1. La0.5Bi0.5Al0.75In0.25O3/KTa0.25Nb0.75O3, strained to SrTiO3 (001): an ML model of a dielectric-dependent hybrid + SOC (remark: this method failed a lab check) valence band discontinuity ΔEv (positive if higher in La0.5Bi0.5Al0.75In0.25O3) 0.48 eV
2. BaBe12B (Fm-3c, #226), (110)-oriented surface: ML-r2SCAN specific surface energy 1.56 J m-2
3. Zn4SeS3 (R3m), Ga on Zn's site, in the growth that favours it most: ML-r2SCAN with HSE06 band edges (remark: further charges may be stable) defect formation energy at mid-gap 0.01 eV
4. CuThBa2 (P-4, #81), (103)-oriented surface: ML-r2SCAN E_vac − EF 2.51 eV
5. SrLa2PtO6 (P21/c), (001) surface: ML-r2SCAN ionization potential (IP) 3.01 eV
6. Ba2CrNbTe6 (Cmcm), Ba migration by the interstitial mechanism, charge: 2, path: the easiest: ML-r2SCAN on a learned potential's paths migration energy 0.68 eV
7. a-Al2O3 with a crystalline RuV metal gate: ML-r2SCAN (remark: a learned potential made the glass; this method failed a lab check) effective work function of the metal on the dielectric 4.37 eV
8. Pd6CuAg2 (Fmmm, #69): ML-r2SCAN formation energy per atom -0.04 eV/atom
9. CaCd4S5 (P3m1), (11-20) surface: ML-r2SCAN+rVV10 ionization potential (IP) 6.02 eV
10. YScFe2Ge2C (Cm, #8): ML-r2SCAN free-carrier plasma frequency 1.72 eV
11. LaGa0.75Sc0.25O3/K0.5Na0.5TaO3, strained to PrScO3 (001): an ML model of a dielectric-dependent hybrid + SOC (remark: this method failed a lab check) conduction band discontinuity ΔEc (positive if higher in K0.5Na0.5TaO3) -2.50 eV
12. Y2Se3 (Ia-3), (111) surface: ML-r2SCAN specific surface energy 0.53 J m-2
13. V3Co2Rh3 (Immm), (114) surface: ML-r2SCAN E_vac − EF 4.67 eV
14. Zr(0001) on TiO2(110) (rutile structure): ML-r2SCAN+rVV10 (remark: this method failed a lab check) ideal work of separation (W_sep) 3.36 J m-2
15. Ca3Bi2O2Se4 (R-3m, #166): ML-r2SCAN and r2SCAN+rVV10 static k value 31.6
16. CuBSeS (Cc, #9), Cl_{Se}: ML-HSE06 (remark: further charges may be stable) ε(0/-1) − Ev 1.96 eV
17. NaAgGeSeS2 (Cc): ML-r2SCAN+rVV10, quasi-harmonic to first order r2SCAN-calculated average linear thermal expansivity at T = 300 K 15.0 ppm/°C
18. BAs (F-43m), N on As's site, in the growth that favours it most: ML-r2SCAN with HSE06 band edges (remark: further charges may be stable) defect formation energy at mid-gap 4.00 eV
19. Dy3CoSn (P1, #1): ML-r2SCAN formation energy per atom -0.44 eV/atom
20. monolayer WSi2N4 on PtTe: ML-r2SCAN+rVV10 with HSE06 band edges (remark: this method failed a lab check) electron injection barrier 1.73 eV
21. Ra3MgSb2O9 (P63/mmc, #194), Sb_{Mg}, growth conditions most conducive to defect formation: ML-r2SCAN with HSE06 band edges (remark: further charges may be stable) defect formation energy at mid-gap -0.11 eV
22. In3GaHg2F12 (P1): ML-r2SCAN+rVV10 shear modulus G 19.4 GPa
23. SiGe (Ge fraction 0.125)/Ge, strained to Si0.46875Ge0.53125 (001): ML-HSE06 + SOC (remark: this method failed a lab check) valence band discontinuity ΔEv (positive if higher in Si0.875Ge0.125) -0.72 eV
24. In0.1875Al0.125Ga0.6875As0.5P0.5/GaAsP (P fraction 0.1875), strained to InP (001): ML-HSE06 + SOC (remark: this method failed a lab check) valence band discontinuity ΔEv (positive if higher in In0.1875Al0.125Ga0.6875As0.5P0.5) -0.20 eV